Calculated results with some random noise added

approximate HSE06 gives substitutional N on the O sublattice next to a vacancy on the O site in rutile GeO2 (P42/mnm) (remark: N_O–v_O(+4) may not be converged) a +4/+2 thermodynamic level (from VBM) of 0.47 eV.

approximate HSE06 predicts that Mg occupying one Hf site and substitutional Sr on the Hf site on neighbouring sites in baddeleyite-type HfO2 (remark: the host may rearrange around Mg_Hf–Sr_Hf(0); the host may rearrange around Mg_Hf–Sr_Hf(-2)) has a transition level for 0/-2 relative to the VBM of 1.14 eV.

approximate HSE06 gives C on Al's site next to La on Al's site in alpha-Al2O3 (remark: C_Al–La_Al(-3) has rearranged away from the named sites) a position of the -2/-3 level above the VBM of 6.36 eV.

approximate HSE06 predicts that an O_C substitution paired with an O atom occupying a C site in C (Fd-3m) has a +1/0 ionization level above the VBM of 1.97 eV.